Sc2O3–MgO–B2O3 glass (39.1 mol% Sc2O3, 55.1 mol% MgO, 5.8 mol% B2O3) was studied in ML-r2SCAN+rVV10 (remark: a learned potential made the glass), where its Young's modulus equals 128 GPa.
1L antimonene contacted by Pb(110) was studied in ML-r2SCAN+rVV10 with HSE06 band edges (remark: this method failed a lab check), where its barrier height Φ_Bn equals 0.64 eV.
Within ML-r2SCAN with HSE06 band edges, Nb3Pb on InAlP2(110) (remark: this method failed a lab check) is found to have a barrier height Φ_Bn of 1.03 eV.
Pt(111) on ScN(001) (rock salt structure) was studied in ML-r2SCAN+rVV10 (remark: this method failed a lab check), where its work of separation equals 2.27 J/m^2.
Within ML-r2SCAN with HSE06 band edges, bromine incorporated on the oxygen sublattice (Br_O) in C14H11KO4 [C2/c, no. 15] (optimal growth conditions for forming the defect) (remark: further charges may be stable) is found to have an E_form (E_F at midgap) of 1.90 eV.
Within ML-r²SCAN, dilute-limit Ag incorporation in cobalt [Fm-3m, no. 225] is found to have a solution energy E_sol (elemental solute reference) of 1.72 eV.
Within ML-r²SCAN, Y3In4Si4 [Immm, no. 71] is found to have a ħω_p of 4.03 eV.
A (131) slab of NbGaSi [Cmcm, no. 63] was studied in ML-r²SCAN, where its work function Φ equals 4.32 eV.